Learned estimates of DFT results

Compound & Space group & System & Theory & Remark & Valence band maximum below the vacuum level [eV] \\
\hline
InNaTe$_2$ & I$\bar{4}$2d & (110) facet, from the bulk band edges & ML-HSE06 hybrid DFT & - & 5.66 \\
CoMn$_5$O$_6$ & C2/m & (111) facet, from the bulk band edges & ML-HSE06 hybrid DFT & - & 4.61 \\
SnMnCa & P4/nmm & (112) facet, from the bulk band edges & ML-r2SCAN meta-GGA & - & 3.81 \\
K2NiF4-type FeK$_2$F$_4$ & - & (105) facet, from the bulk band edges & ML-r2SCAN+U & - & 3.74 \\
Cu2HgSiS4 & I-42m & (101) surface, from the bulk band edges & ML-HSE06 hybrid DFT & - & 5.64 \\
Y2MoO6 & P212121 & (011) surface, from the bulk band edges & ML-HSE06 hybrid DFT & - & 7.91 \\
Al$_3$CdAs$_3$Se & P$\bar{3}$ & (10$\bar{1}$0) facet, from the bulk band edges & ML-r2SCAN meta-GGA & - & 5.59 \\
copper tantalum nitride (CuTaN$_2$) & R$\bar{3}$m & (0001) facet, from the bulk band edges & ML-r2SCAN meta-GGA & - & 4.08 \\
Co$_2$CeO$_4$ & Pbcm & (010) facet, from the bulk band edges & ML-r2SCAN+U & - & 5.18 \\
MgCa$_2$S$_3$ & Pnma & (112) facet, from the bulk band edges & ML-HSE06 hybrid DFT & - & 5.57 \\
MoIn$_4$SrO$_{10}$ & Pmna & (111) facet, from the bulk band edges & ML-HSE06 hybrid DFT & - & 7.20 \\
cobalt phosphosulphide (CoPS) & Pbca & (010) facet, from the bulk band edges & ML-HSE06 hybrid DFT & - & 6.18 \\
MgVO3Cl & Pnma & (101) surface, from the bulk band edges & ML-r2SCAN meta-GGA & - & 8.73 \\
BeMg$_4$Se$_5$ & I$\bar{4}$ & (210) facet, from the bulk band edges & ML-r2SCAN meta-GGA & - & 6.46 \\
BeGeO$_2$ & I$\bar{4}$2d & (110) facet, from the bulk band edges & ML-HSE06 hybrid DFT & - & 5.82 \\
MgGeAs2 & I-42d & (101) surface, from the bulk band edges & ML-HSE06 hybrid DFT & - & 4.74 \\
GaBeAsTe & P3m1 & (10$\bar{1}$1) facet, from the bulk band edges & ML-HSE06 hybrid DFT & - & 5.23 \\
CaY4Sb2Au2S9 & P-3m1 & (01-13) surface, from the bulk band edges & ML-r2SCAN meta-GGA & - & 4.84 \\
Ra2TaN3 & Cmc21 & (100) surface, from the bulk band edges & ML-HSE06 hybrid DFT & - & 2.44 \\
Zn$_3$SeS$_2$ & Fdd2 & (100) facet, from the bulk band edges & ML-HSE06 hybrid DFT & - & 6.56 \\
NaF·2H2O & P21/c & (100) surface, from the bulk band edges & ML-r2SCAN+rVV10 & - & 6.84 \\
Ca$_3$OSe$_2$ & C2/c & (10$\bar{1}$) facet, from the bulk band edges & ML-HSE06 hybrid DFT & - & 5.10 \\
holmium scandium oxide (HoScO$_3$) & P6$_3$/mmc & (10$\bar{1}$0) facet, from the bulk band edges & ML-r2SCAN meta-GGA & 4f levels left out & 5.72 \\
scandium orthoaluminate (ScAlO$_3$) & Pnma & (121) facet, from the bulk band edges & ML-r2SCAN meta-GGA & - & 7.59 \\
MgCuAs2O7 & P-1 & (010) surface, from the bulk band edges & ML-HSE06 hybrid DFT & - & 8.60 \\
FeAl$_4$MgS$_8$ & Fd$\bar{3}$m & (100) facet, from the bulk band edges & ML-HSE06 hybrid DFT & - & 6.13 \\
Cu$_3$Ca$_2$SrBa$_3$O$_9$ & C2/c & (11$\bar{1}$) facet, from the bulk band edges & ML-r2SCAN meta-GGA & - & 3.19 \\
vacancy-ordered double perovskite caesium zirconium chloride & - & (331) facet, from the bulk band edges & ML-r2SCAN+rVV10 & - & 7.49 \\
Zr$_6$ZnCl$_{12}$ & R$\bar{3}$ & (21$\bar{3}$1) facet, from the bulk band edges & ML-r2SCAN meta-GGA & - & 4.21 \\
LuGe$_2$O$_5$F & Pnma & (010) facet, from the bulk band edges & ML-HSE06 hybrid DFT & - & 9.60 \\
ScSrSi$_4$N$_7$ & P6$_3$mc & (10$\bar{1}$0) facet, from the bulk band edges & ML-HSE06 hybrid DFT & - & 5.88 \\
lanthanum(III) phosphate (LaPO$_4$) & Cmcm & (010) facet, from the bulk band edges & ML-r2SCAN+U & - & 7.58 \\